Approximate values: calculated results with some random noise added.

Based on approximate r²SCAN, the acceptor ionization energy (0/−1) for the C-O pair (Cᵢ–Oᵢ) in 4H-CSi (P6₃mc) is estimated at 2.30 eV.
Method: approximate HSE06; property: transition level ε(+1/0) measured from the VBM; structure: the H-N pair (Hᵢ–Nᵢ) in aluminum nitride (AlN); value: about 2.1 eV.
The table lists the approximate HSE06 transition level ε(+1/0) measured from the VBM for the F-Sn pair (FO–SnSi) in alpha-quartz O₂Si as about 3.2 eV.
We report the approximate PBE0 acceptor ionization energy (0/−1) for C at the N position (CN) in sinoite (N₂OSi₂) as about 3.15 eV.
The transition level ε(−3/−6) measured from the VBM that approximate PBE0 assigns to the Si-W pair (SiHf–WHf) in hafnium zirconium oxide (HfZrO₄) (Pc, an ordered alloy) (remark: some electrons of Si_Hf–W_Hf(-3) may be the host's own; some electrons of Si_Hf–W_Hf(-6) may be the host's own; Si_Hf–W_Hf(-6) may not be converged; the host may rearrange around Si_Hf–W_Hf(-6)) is 5.89 eV.
Method: approximate HSE06; property: transition level ε(+3/+1) measured from the VBM; structure: the F-Sn pair (FN–SnGa) in gallium nitride (GaN); value: 1.63 eV.
Applied to the Ti-H pair (Ti(Hf)–Hᵢ) in ferroelectric orthorhombic HfO₂, approximate PBE0 gives the transition level ε(0/−2) measured from the VBM as about 4.90 eV.
If approximate r²SCAN is used for the As-C pair (AsGe–CGe) in Ge, the resulting acceptor ionization energy (0/−1) is about 0.3 eV.
Q: What is the approximate r²SCAN transition level ε(+2/+1) measured from the VBM for the Si-O pair (Si(La)–Oᵢ) in hexagonal La₂O₃ (P3̄m1)? A: about 0.0 eV.
In this work, the acceptor ionization energy (0/−1) for the O-vacancy pair (OAs–VAl) in aluminum arsenide (AlAs) at the approximate HSE06 level is about 0.59 eV.
The approximate HSE06 number for the acceptor ionization energy (0/−1) of Se on S's site next to interstitial H in 2H-MoS2 (P63/mmc) is about 1.7 eV.
The approximate r²SCAN functional places the acceptor ionization energy (0/−1) for the C-C pair (CO–CO) in sapphire (Al₂O₃) (remark: a level of C_O–C_O may be missing) at 3.92 eV.
The approximate HSE06 result for the transition level ε(0/−2) measured from the VBM of Si on Al's site next to Zr on Al's site in alpha-Al2O3 (R-3c) is about 7.13 eV.
In the case of the Na-H pair (Na(Zn)–Hᵢ) in zinc-blende SZn (F4̄3m), the transition level ε(0/−2) measured from the VBM from approximate r²SCAN is about 2.2 eV.
Within the approximate PBE0 approximation, the transition level ε(+5/+3) measured from the VBM for the F-N pair (FO–NO) in hexagonal La₂O₃ (P3̄m1) (remark: the host may rearrange around F_O–N_O(+5); F_O–N_O(+5) may not be converged; F_O–N_O(+3) has rearranged away from the named sites; the host may rearrange around F_O–N_O(+3)) takes the value about 2.3 eV.
The approximate HSE06 prediction for the transition level ε(+2/+1) measured from the VBM of the Se-vacancy pair (SeSi–VSi) in Si (remark: at or just beyond a band edge in HSE06) is about 0.0 eV.
Approximate r²SCAN | the C-H pair (C(N)–Hᵢ) in beta-N₄Si₃ | transition level ε(+2/0) measured from the VBM | -0.71 eV
Our approximate r²SCAN estimate of the transition level ε(+2/+1) measured from the VBM for the F-N pair (FO–NO) in sapphire (Al₂O₃) is -0.06 eV.
